At the ML-r2SCAN+U and HSE06 level, CdCa4S5 [R3m] shows an ε∞ of 3.70. According to ML-DFT-r2SCAN, Ce2N2Te [I4/mmm] has an ε∞ of 13.6. According to ML-DFT-HSE06, Sc2Se2S [C2/m] has an ε∞ of 7.31. According to ML-DFT-r2SCAN, SrTe2O7 [P21] has an ε∞ of 3.34. According to ML-DFT-HSE06, ZnSb2F12 [P-1] has an ε∞ of 2.16. At the ML-DFT-r2SCAN level, NaSr3Be3Co3O9F4 [R3m] shows an ε∞ of 3.99. At the ML-DFT-HSE06 level, WTaAgO6 [Ima2] shows an ε∞ of 4.75. At the ML-r2SCAN+U and HSE06 level, V2Ba2H3F9 [P-1] shows an ε∞ of 2.44.